Pnma BaCu2Se2(101) on Fm-3m K2SiF6(111) was studied in ML-r2SCAN+rVV10 (remark: this method failed a lab check), where its work of interfacial separation equals 0.32 J m-2.
Within ML-r2SCAN+rVV10, TbHg(100) covered by SrSn$_2$As$_2$(0001), coincidence cell 2 (remark: this method failed a lab check) is found to have a work of interfacial separation of 1.84 J m-2.
ZrTe(10-10) covered by NiAl(110) was studied in ML-r2SCAN+rVV10 (remark: this method failed a lab check), where its work of interfacial separation equals 0.93 J m-2.
Within ML-r2SCAN+rVV10, P-4m2 Si3Ge(210) [diamond structure (310)] on P42/mnm SnO2(110) (remark: this method failed a lab check) is found to have a work of interfacial separation of 1.95 J m-2.
Within ML-r2SCAN+rVV10, Gd$_2$BiO$_2$(001) covered by Cu$_2$SnTe$_3$(010) (remark: this method failed a lab check) is found to have a work of interfacial separation of 2.06 J m-2.
Within ML-r2SCAN+rVV10, BaTe$_3$(101) covered by monoclinic ZrO$_2$(111) (remark: this method failed a lab check) is found to have a work of interfacial separation of 0.59 J m-2.
Within ML-r2SCAN+rVV10, hexagonal La(0001) covered by IrSb$_3$(110) (remark: this method failed a lab check) is found to have a work of interfacial separation of 2.78 J m-2.
Within ML-r2SCAN+rVV10, P-3m1 Ge2Sb2Te5(0001) on P-3m1 SrZn2P2(0001), fit 2 (remark: this method failed a lab check) is found to have a work of interfacial separation of 0.46 J m-2.
LaPb$_3$(110) covered by Pt$_2$Ge$_3$(001) was studied in ML-r2SCAN+rVV10 (remark: this method failed a lab check), where its work of interfacial separation equals 1.75 J m-2.
MgH$_2$(100) covered by LaRh(010) was studied in ML-r2SCAN+rVV10 (remark: this method failed a lab check), where its work of interfacial separation equals 0.91 J m-2.
Within ML-r2SCAN+rVV10, MgCN$_2$(01-12) covered by IrO$_2$(101) (remark: this method failed a lab check) is found to have a work of interfacial separation of 1.23 J m-2.
ZnFe$_2$O$_4$(100) covered by BaSe(100) was studied in ML-r2SCAN+rVV10 (remark: this method failed a lab check), where its work of interfacial separation equals 1.16 J m-2.
Within ML-r2SCAN+rVV10, TiO$_2$(100) [P4$_2$/mnm] covered by CaTi$_2$O$_4$(001) (remark: this method failed a lab check) is found to have a work of interfacial separation of 1.86 J m-2.
Within ML-r2SCAN+rVV10, ScTaO$_4$(110) covered by Ti$_2$Se(100) (remark: this method failed a lab check) is found to have a work of interfacial separation of 1.84 J m-2.
Mn$_2$Au(110) covered by Ba$_2$ZrO$_4$(001) was studied in ML-r2SCAN+rVV10 (remark: this method failed a lab check), where its work of interfacial separation equals 1.03 J m-2.
Within ML-r2SCAN+rVV10, Cu$_3$Sn(001) covered by Sr$_2$NI(11-20) (remark: this method failed a lab check) is found to have a work of interfacial separation of 1.09 J m-2.